- silver bismuth oxide Ag5BiO4 in P2_1/c: ML-r²SCAN average electron effective mass 1.39 mₑ